ML estimates (not calculations):

[ML-HSE06] Mg3V2Co3O11(111) surface (No. 118), from the bulk band edges: ionization energy = 6.32 eV
[ML-HSE06] aluminum metaphosphate(100) surface (No. 15), from the bulk band edges: ionization energy = 9.87 eV